Output of a DFT surrogate for real and hypothetical materials (not calculations).

* B16BiAs8P7 [I-4], at a temperature of 300 K: ML-r2SCAN+rVV10 isotopically pure κ_ph 117 W/mK
* BeGa2GeN4 [I-42m], temperature: 300: ML-r2SCAN isotropic average of the lattice thermal conductivity tensor at room temperature without isotopic disorder (phonon Boltzmann equation, r2SCAN meta-GGA) 90 W/mK
* Lu6MoO12 [R-3]: ML-r2SCAN isotropic average of the lattice thermal conductivity tensor at room temperature without isotopic disorder (phonon Boltzmann equation, r2SCAN meta-GGA) 3.1 W/mK
* Tl2ZnSnTe4 [I-4], temperature: 300: ML-r2SCAN+rVV10 isotropic average of the lattice thermal conductivity tensor at room temperature without isotopic disorder (phonon Boltzmann equation, r2SCAN meta-GGA) 0.32 W/mK
* NiGeF6 [P-31c], at a temperature of 300 K: ML-r2SCAN+U isotopically pure κ_ph 8 W/mK
* Ag3TaTeSe2H [P-1]: ML-r2SCAN+rVV10 isotropic average of the lattice thermal conductivity tensor at room temperature without isotopic disorder (phonon Boltzmann equation, r2SCAN meta-GGA) 0.7 W/mK
* AgBAl4S8 [P-42m]: ML-r2SCAN isotropic average of the lattice thermal conductivity tensor at room temperature without isotopic disorder (phonon Boltzmann equation, r2SCAN meta-GGA) 4 W/mK
* CaTiPd2Sb2 [I-42d], temperature: 300: ML-r2SCAN isotropic average of the lattice thermal conductivity tensor at room temperature without isotopic disorder (phonon Boltzmann equation, r2SCAN meta-GGA) 4 W/mK
* ScAl6N7 [P63], temperature: 300: ML-r2SCAN isotropic average of the lattice thermal conductivity tensor at room temperature without isotopic disorder (phonon Boltzmann equation, r2SCAN meta-GGA) 84 W/mK
* K2In2Si3Bi2Sb5As3 [P31m]: ML-r2SCAN isotropic average of the lattice thermal conductivity tensor at room temperature without isotopic disorder (phonon Boltzmann equation, r2SCAN meta-GGA) 1.8 W/mK
* In3SiTeAsS3 [I-42d], at a temperature of 300 K: ML-r2SCAN isotopically pure κ_ph 2.9 W/mK
* NaCoF3 [Pm-3m], at a temperature of 300 K: ML-r2SCAN+U isotopically pure κ_ph 2.3 W/mK